According to ML-r²SCAN, KNbO(P₂O₇) [Pmc2₁, no. 26] (remark: without LO-TO splitting) has a maximum zone-center phonon frequency (no LO-TO splitting) of 1272 cm-1. At the ML-r²SCAN level, BaCaZnN₂ [I4̄, no. 82] (remark: without LO-TO splitting) shows a maximum zone-center phonon frequency (no LO-TO splitting) of 574 cm-1. According to ML-r2SCAN+rVV10, K4Cd3HgBr3Cl9 [C2] (remark: without LO-TO splitting) has a maximum zone-center phonon frequency (no LO-TO splitting) of 257 cm-1. At the ML-r2SCAN+rVV10 level, Sr3GaSi2As5 [Pnma] (remark: without LO-TO splitting) shows a maximum zone-center phonon frequency (no LO-TO splitting) of 440 cm-1. At the ML-r²SCAN level, Cs₂ThW₃O₁₂ [R3̄m, no. 166] (remark: without LO-TO splitting) shows a maximum zone-center phonon frequency (no LO-TO splitting) of 939 cm-1. According to ML-r²SCAN, protactinium(V) oxide (Pa₂O₅) [C2/c, no. 15] (remark: without LO-TO splitting) has a maximum zone-center phonon frequency (no LO-TO splitting) of 760 cm-1. According to ML-r²SCAN, Cu₃VOSe₃ [Cm, no. 8] (remark: without LO-TO splitting) has a maximum zone-center phonon frequency (no LO-TO splitting) of 709 cm-1. According to ML-r²SCAN, Li₂SrRu₂O₇ [I4/mmm, no. 139] (remark: without LO-TO splitting) has a maximum zone-center phonon frequency (no LO-TO splitting) of 749 cm-1. At the ML-r²SCAN level, Mg₅Cu₁₀S₁₂O₃ [I4̄m2, no. 119] (remark: without LO-TO splitting) shows a maximum zone-center phonon frequency (no LO-TO splitting) of 551 cm-1. According to ML-r2SCAN+rVV10, TlIBr [Pnna, no. 52] (remark: without LO-TO splitting) has a maximum zone-center phonon frequency (no LO-TO splitting) of 182 cm-1. At the ML-r2SCANh level, Cu2InGaSe4 [I-4] (remark: without LO-TO splitting) shows a maximum zone-center phonon frequency (no LO-TO splitting) of 238 cm-1. At the ML-r²SCAN level, Sr3Hf2Ta3Ga3WO22 [P1] (remark: without LO-TO splitting) shows a maximum zone-center phonon frequency (no LO-TO splitting) of 892 cm-1. According to ML-HSE06, ZnBeAlSi2BN6 [P1] (remark: without LO-TO splitting) has a maximum zone-center phonon frequency (no LO-TO splitting) of 989 cm-1. According to ML-r2SCAN+U, Sr₁₆Mn₈O₂₉ [P1, no. 1] (remark: without LO-TO splitting) has a maximum zone-center phonon frequency (no LO-TO splitting) of 691 cm-1. At the ML-r²SCAN level, Sr₃Cr₂NiHgPt₃O₁₆ [P2₁, no. 4] (remark: without LO-TO splitting) shows a maximum zone-center phonon frequency (no LO-TO splitting) of 724 cm-1. According to ML-B3LYP, molybdenum ferrite (Fe₂MoO₄) [P31m, no. 157] (remark: without LO-TO splitting) has a maximum zone-center phonon frequency (no LO-TO splitting) of 688 cm-1.